Estimated by a model fitted to DFT

compound, symmetry, system, method, result
bulk 2H-MoS2, -, interstitial F next to interstitial Na, estimated HSE06, "complex binding energy, F_i(-1) + Na_i(+1) → F_i–Na_i(0) 0.57 eV"
cubic Y2O3, Ia-3, complex of As substituting for O and the C_O substitutional defect at nearest-neighbour separation, ML-estimated HSE06, defect-pair binding energy for As_O(+2) + C_O(+6) → As_O–C_O(+8) -1.17 eV
zinc-blende SiC, -, Be on Si's site next to S on C's site, estimated HSE06, binding energy when E_F lies at the conduction band's bottom 3.14 eV
α-quartz GeO2, -, P_O-Ta_Ge pair, ML-HSE06, charge-conserving binding energy for P_O(-1) + Ta_Ge(+1) → P_O–Ta_Ge(0) 1.2 eV
β-Ga2O3, -, single Te atom replacing O with one Ca atom in place of a host Ga atom as its nearest neighbour, estimated HSE06, charge-conserving binding energy for Ca_Ga(0) + Te_O(+4) → Ca_Ga–Te_O(+4) 2.11 eV
wurtzite GaN, P63mc, nearest-neighbour configuration of La on the Ga sublattice and B occupying one Ga site, ML-predicted HSE06, energy gain upon B_Ga(0) + La_Ga(0) → B_Ga–La_Ga(0) 0.57 eV
diamond-cubic Ge, Fd-3m, Zn atom occupying a Ge site beside Zn replacing a Ge atom, ML-HSE06, binding energy (positive if they attract) (Zn_Ge(-2) + Zn_Ge(-2) + h⁺ → Zn_Ge–Zn_Ge(-3)) -0.75 eV
hexagonal BN, -, nearest-neighbour configuration of Y occupying one B site and N at a site normally held by B, estimated HSE06, binding energy evaluated at mid-gap 1.26 eV
monoclinic HfO2, -, B_Hf-Li_Hf complex, ML-HSE06, binding energy (positive if they attract) (B_Hf(+1) + Li_Hf(+1) → B_Hf–Li_Hf(+2)) 1.45 eV
wurtzite ZnO, -, complex of Li at an interstitial site and Zr on the Zn sublattice at nearest-neighbour separation, ML-estimated HSE06, binding energy (positive if they attract) (Zr_Zn(+2) + Li_i(+1) → Zr_Zn–Li_i(+3)) -0.95 eV
alpha-Al2O3, R-3c, nearest-neighbour configuration of a single Co interstitial and one Ge atom in place of a host Al atom, surrogate HSE06, "binding energy, neutral complex from neutral partners 2.74 eV"
monoclinic ZrO2, P21/c, nearest-neighbour pair of Cd at a site normally held by Zr and interstitial C, estimated HSE06, "energy lowering upon pairing, Cd_Zr(-2) + C_i(+1) → Cd_Zr–C_i(-1) 1.2 eV"
wurtzite AlN, -, B on Al's site next to Mn on Al's site, surrogate HSE06, energy gain upon B_Al(0) + Mn_Al(+1) → B_Al–Mn_Al(+1) 0.33 eV
bixbyite In2O3, Ia-3, nearest-neighbour pair of Ca at a site normally held by In and substitutional Mo on the In site, surrogate HSE06, "binding energy, neutral complex from neutral partners 2.67 eV"
rhombohedral LaAlO3, -, Cl atom at an interstitial site paired with a Fe atom at an interstitial site, surrogate HSE06, binding energy for all-neutral constituents 1.45 eV
zinc-blende GaAs, -, Zn on Ga's site next to interstitial Na, surrogate HSE06, binding energy (Fermi level at the valence band's top) 0.4 eV